Estimated by a model fitted to DFT

monoclinic hafnia [P2_1/c], Re(Hf)–Va(O) complex / ML-predicted hybrid DFT (HSE06) (remark: shallow levels aren't counted) / (4+/5+) thermodynamic transition level above the valence band edge 1.31 eV
sapphire (aluminum oxide), Li(Al)–Zn(Al) complex / ML-hybrid DFT (HSE06) (remark: shallow levels aren't counted) / (-/0) thermodynamic transition level above the valence band edge 1.17 eV
quartz-type germania, Ca(Ge)–Te(O) complex / surrogate hybrid DFT (HSE06) (remark: shallow levels aren't counted) / (+/2+) thermodynamic transition level above the valence band edge 2.1 eV
β-gallium(III) oxide [C2/m], Li(Ga)–Be(i) complex / estimated hybrid DFT (HSE06) (remark: shallow levels aren't counted) / (0/+) thermodynamic transition level above the valence band edge 0.84 eV
2H-aluminum nitride, As(N)–Te(N) complex / ML-hybrid DFT (HSE06) (remark: shallow levels aren't counted) / (2+/3+) thermodynamic transition level above the valence band edge 0.66 eV
hexagonal boron nitride, Ca(B)–Mg(B) complex / estimated hybrid DFT (HSE06) (remark: shallow levels aren't counted) / (+/2+) thermodynamic transition level above the valence band edge 0.55 eV
zincblende indium(III) phosphide [F-43m], Ba(In)–Va(P) complex / ML-estimated hybrid DFT (HSE06) (remark: shallow levels aren't counted) / (0/2+) thermodynamic transition level above the valence band edge 0.54 eV
monoclinic HZO [Pc], F(i)–F(i) complex, modeled as an ordered alloy / ML-hybrid DFT (HSE06) (remark: shallow levels aren't counted) / (2-/0) thermodynamic transition level above the valence band edge 1.67 eV
diamond cubic silicon [Fd-3m], Na(i)–Na(i) complex / ML-estimated hybrid DFT (HSE06) (remark: shallow levels aren't counted) / (0/2+) thermodynamic transition level above the valence band edge 0.98 eV
wurtzite beryllia [P6_3mc], complex of a substitutional Li impurity at the Be site and vanadium in an interstitial position / ML-predicted hybrid DFT (HSE06) (remark: shallow levels aren't counted) / (0/+) thermodynamic transition level above the valence band edge 5.3 eV
Si2N2O [Cmc21], La on Si's site next to Se on O's site / ML-hybrid DFT (HSE06) (remark: shallow levels aren't counted) / (+/2+) thermodynamic transition level above the valence band edge 0.85 eV
4H-silicon carbide [P6_3mc], Pt(Si)–Si(C) complex / surrogate hybrid DFT (HSE06) (remark: shallow levels aren't counted) / (0/+) thermodynamic transition level above the valence band edge 0.8 eV
wurtzite gallium(III) nitride [P6_3mc], complex of a substitutional Ge impurity at the Ga site and vanadium in an interstitial position / surrogate hybrid DFT (HSE06) (remark: shallow levels aren't counted) / (3+/4+) thermodynamic transition level above the valence band edge 0.76 eV
monoclinic IGZO [P2/m], As(O)–Zr(Zn) complex, modeled as an ordered alloy / estimated hybrid DFT (HSE06) (remark: shallow levels aren't counted) / (+/2+) thermodynamic transition level above the valence band edge 1.36 eV
germanium-I, Pd(Ge)–Te(Ge) complex / ML-estimated hybrid DFT (HSE06) (remark: shallow levels aren't counted) / (0/+) thermodynamic transition level above the valence band edge 0.17 eV
quartz (silicon dioxide) [P3_221], Al(Si)–O(i) complex / ML-predicted hybrid DFT (HSE06) (remark: shallow levels aren't counted) / (0/+) thermodynamic transition level above the valence band edge 1.15 eV
tetragonal zirconium orthosilicate [I4_1/amd], Ga(O)–Ge(Si) complex / ML-estimated hybrid DFT (HSE06) (remark: shallow levels aren't counted) / (0/+) thermodynamic transition level above the valence band edge 3.38 eV
diamond (carbon), Te(C)–Zn(C) complex / surrogate hybrid DFT (HSE06) (remark: shallow levels aren't counted) / (0/+) thermodynamic transition level above the valence band edge 2.1 eV
cubic calcium fluoride [Fm-3m], Ti(Ca)–Zn(Ca) complex / estimated hybrid DFT (HSE06) (remark: shallow levels aren't counted) / (+/2+) thermodynamic transition level above the valence band edge 4.33 eV
hexagonal lanthana, Ag(La)–W(La) complex / ML-estimated hybrid DFT (HSE06) (remark: shallow levels aren't counted) / (+/2+) thermodynamic transition level above the valence band edge 0.9 eV
Cu2O [Pn-3m], Be on Cu's site next to Si on O's site / surrogate hybrid DFT (HSE06) (remark: shallow levels aren't counted) / (-/0) thermodynamic transition level above the valence band edge 1.99 eV
wurtzite zinc(II) oxide, C(Zn)–Mn(i) complex / ML-estimated hybrid DFT (HSE06) (remark: shallow levels aren't counted) / (+/2+) thermodynamic transition level above the valence band edge 1.65 eV
zincblende cadmium telluride [F-43m], complex of a substitutional La impurity at the Cd site and vanadium in an interstitial position / surrogate hybrid DFT (HSE06) (remark: shallow levels aren't counted) / (0/+) thermodynamic transition level above the valence band edge 1.47 eV
molybdenite (molybdenum disulphide) [P6_3/mmc], O(S)–Ni(i) complex / surrogate hybrid DFT (HSE06) (remark: shallow levels aren't counted) / (0/+) thermodynamic transition level above the valence band edge 0.71 eV